Surrogate-model predictions

{"compound": "film of K3Sb (0001) on YVO4 (110)", "method": "ML-r²SCAN+rVV10", "interfacial work of separation [J m⁻²]": 0.62}
{"compound": "film of ilmenite-type CaSnO3 (01-12) on BaSiO3 (001)", "method": "ML-r²SCAN+rVV10", "interfacial work of separation [J m⁻²]": 1.03}
{"compound": "film of Co2MnAl (110) on VN (100)", "method": "ML-r²SCAN+rVV10", "interfacial work of separation [J m⁻²]": 2.97}
{"compound": "Cmcm CrB(111) on P63/mmc Nb2GaC(0001)", "method": "ML-r²SCAN+rVV10", "interfacial work of separation [J m⁻²]": 5.21}
{"compound": "Pm-3m FeCo(110) on P-6m2 TaN(10-11)", "method": "ML-r²SCAN+rVV10", "interfacial work of separation [J m⁻²]": 4.42}
{"compound": "film of TiSe (10-10) on CuBSe2 (101)", "method": "ML-r²SCAN+rVV10", "remark": "this method failed a lab check: work of separation", "interfacial work of separation [J m⁻²]": 0.51}
{"compound": "film of CaSc2O4 (100) on CuInTe2 (103)", "method": "ML-r²SCAN+rVV10", "interfacial work of separation [J m⁻²]": 0.89}
{"compound": "P-4m2 AlInAs2(100) [zincblende (110)] on R-3c IrF3(10-14)", "method": "ML-r²SCAN+rVV10", "interfacial work of separation [J m⁻²]": 2.71}
{"compound": "R-3 Pd20Te7(01-12) on R-3m NaLuS2(10-14)", "method": "ML-r²SCAN+rVV10", "remark": "this method failed a lab check: work of separation", "interfacial work of separation [J m⁻²]": 0.96}
{"compound": "film of HfSiS (001) on BiGaO3 (100)", "method": "ML-r²SCAN+rVV10", "remark": "this method failed a lab check: work of separation", "interfacial work of separation [J m⁻²]": 0.83}
{"compound": "F-43m BeSe(111)A on P2/c YTaO4(001)", "method": "ML-r²SCAN+rVV10", "interfacial work of separation [J m⁻²]": 1.08}
{"compound": "film of Mg (10-11) on PdHg (110)", "method": "ML-r²SCAN+rVV10", "interfacial work of separation [J m⁻²]": 2.15}